Surrogate-model predictions

When the Sn–Ca complex (Sn_Si–Ca_Si) in low quartz (SiO2) is calculated with ML-HSE06 hybrid DFT (remark: shallow levels aren't counted), the (0/-) defect level above the top of the valence band is 2.84 eV.